ML estimates for possibly hypothetical materials (not simulated directly).

ML-r²SCAN run on La6Al8Ga8Pd3Rh3 [Immm] finished: phonon contribution to the Helmholtz free energy (T = 100 K) = 25.4 meV atom⁻¹
ML-r2SCAN+rVV10 run on Cu₂CdSnTeSe₃ [#8] finished: phonon contribution to the Helmholtz free energy (T = 100 K) = 16.3 meV atom⁻¹
ML-r2SCAN+rVV10 run on Mn₂CrAg₆ [#12] finished: phonon contribution to the Helmholtz free energy (T = 100 K) = 17.2 meV atom⁻¹
ML-r²SCAN run on Cu₂SiBi₆Te₅S₈ [#63] finished: phonon contribution to the Helmholtz free energy (T = 100 K) = 18.9 meV atom⁻¹
ML-r2SCAN+rVV10 run on La₂MgSiN₄ [#11] finished: phonon contribution to the Helmholtz free energy (T = 100 K) = 68.1 meV atom⁻¹
ML-r²SCAN run on Cu₄SnSi₂S₇ [#5] finished: phonon contribution to the Helmholtz free energy (T = 100 K) = 38.3 meV atom⁻¹
ML-r2SCAN+rVV10 run on TiH₃LiN₂O [#5] finished: phonon contribution to the Helmholtz free energy (T = 100 K) = 168.0 meV atom⁻¹
ML-r²SCAN run on Hf₃Pd₃C [#227] finished: phonon contribution to the Helmholtz free energy (T = 100 K) = 27.4 meV atom⁻¹
ML-r²SCAN run on Ba₂Pd₃O₈ [#166] finished: phonon contribution to the Helmholtz free energy (T = 100 K) = 62.5 meV atom⁻¹
ML-r²SCAN run on ZnMnFeS₄ [#74] finished: phonon contribution to the Helmholtz free energy (T = 100 K) = 36.1 meV atom⁻¹
ML-r²SCAN run on Li3Ca2Ti11Co6O36 [I41md] finished: phonon contribution to the Helmholtz free energy (T = 100 K) = 72.4 meV atom⁻¹
ML-r²SCAN run on Br4SiO4 [P-1] finished: phonon contribution to the Helmholtz free energy (T = 100 K) = 53.2 meV atom⁻¹